Surrogate-model predictions

## zinc-blende CdTe (space group F-43m), Ag-on-Cd substitution immediately neighbouring the Mn interstitial
estimated HSE06 results
neutral-state association energy: 1.63 eV

## tetragonal ZrO2, +3 state of the interstitial Mo atom
estimated r2SCAN results
hopping barrier for long-range diffusion: 2.41 eV

## bromellite (BeO), nearest-neighbour configuration of one Mg atom in place of a host Be atom and I substituting for O
surrogate HSE06 results
binding energy (positive if they attract) (I_O(+1) + Mg_Be(0) → I_O–Mg_Be(+1)): 0.36 eV

## wurtzite GaN, C in place of one Ga atom next to Si in place of one N atom
ML-HSE06 results
remark: shallow levels aren't counted
ε(+1/0) above the valence band maximum: 1.17 eV

## alpha-quartz GeO2 (space group P3121), Te occupying one O site paired with one Sn atom in place of a host Ge atom at nearest-neighbour distance
surrogate HSE06 results
remark: shallow levels aren't counted
+2/+1 ionization level above the VBM: 1.32 eV

## SiGe, ordered as zinc blende (the real alloy is random), In atom occupying a Ge site next to S substituting for Ge
ML-predicted HSE06 results
reaction energy gain for In_Ge(-1) + S_Ge(0) → In_Ge–S_Ge(-1): 0.34 eV

## alpha-quartz SiO2 (space group P3221), one Be atom in place of a host Si atom directly beside Y on the Si sublattice
estimated HSE06 results
binding energy for all-neutral constituents: 2.68 eV

## SiC, Cr interstitial with charge +3, 3C
surrogate r2SCAN results
long-range migration barrier: 3.2 eV

## zircon-type ZrSiO4, W on the Zr sublattice and the Si_O substitutional defect side by side
estimated HSE06 results
remark: shallow levels aren't counted
thermodynamic charge transition level (-1/-2) from the valence band: 4.83 eV

## β-Si3N4 (space group P63/m), hafnium replacing a silicon atom next to yttrium substituting for silicon
ML-predicted HSE06 results
binding energy (Fermi level at the valence band's top): 0.39 eV

## Hf0.5Zr0.5O2 in hafnia's polar orthorhombic form, with Hf and Zr in alternate (001) planes, O interstitial beside Ca replacing a Hf atom
ML-estimated HSE06 results
binding energy with the Fermi level at the host's own trapped hole's level: 1.3 eV

## β-Ga2O3, As substituting for Ga directly beside interstitial Li
ML-estimated HSE06 results
pair binding energy at total charge +1: 0.19 eV